Estimates, from a fitted model

For each compound: ML-estimated band gap [eV]; ML-estimated bulk modulus [GPa]; ML-estimated formation enthalpy [eV/atom]; ML-estimated Debye θ [K]
Pa-3 Ru0.99Rh0.01Se1.95, 0.85 150 -0.57 401
LaONdSe2, 1.99 76 -2.80 251
BaSc₂S₁.₅₇Se₂.₄₃, 2.04 61 -2.18 285
Nb₂Co₀.₀₃Ni₃.₉₇O₉, 2.81 180 -2.03 520
Cs₂Sn₀.₉₇Tl₀.₀₃I₅.₉₃, 1.30 10 -1.07 98.0
Pmn2₁ Mg₂AlAgS₄, 3.54 64 -1.31 309
Mn₀.₈O₄SiZn₀.₂, 2.48 90 -2.41 551
Nd₂ClCO₃, 3.93 80 -2.91 305
K₂Ni₃Se₄, 0.84 25 -0.71 177
CsNd₃O₅, 4.60 90 -3.35 313
BeSe₀.₇Te₀.₃, 3.24 80 -0.79 405
NdSi₆N₉, 4.38 190 -1.32 739
In₅S₄.₆BrO₀.₄, 1.54 43 -0.76 209
N3PZr, 3.12 200 -1.18 650
CsHgSb0.99Ge0.01Se3, 1.72 18 -0.59 121
Tl₀.₁₅Li₂.₈₅AsO₄, 5.07 61 -2.11 473
Eu₂Ti₂S₂O₅, 1.61 140 -3.03 398
KLa₃P₂S₁₀, 3.27 42 -1.61 267
BaZnSeO, 3.33 58 -2.03 252
K₂CaMo₂S₈, 1.99 20 -1.07 209
Nb₂Pt₂O₇, 1.58 190 -1.89 396
As₀.₉₂Sb₀.₀₈SeH, 1.88 15 -0.03 170
Ga₃NdSe₂, 1.03 65 -1.03 258
AlZn₃P₃, 1.59 77 -0.47 390
InAs₀.₀₅Sb₀.₉₅, 0.16 47 -0.16 208
Sm₂MgMnO₆, 2.42 160 -3.18 479
CuC₄N₂H₅Cl₃, 2.66 14 -0.22 252
Mg₃In₂Se₆, 2.38 39 -1.05 206
NaAs₀.₉Ta₀.₁F₆, 5.97 8.0 -2.61 206
Ca0.3Ba2.7BPS7, 3.08 36 -1.55 233
P2₁/m NbSb₀.₁P₀.₉O₄, 2.70 58 -2.63 416
Fm-3m Sr2Cr0.54Re1.46O6, 0.30 160 -2.49 421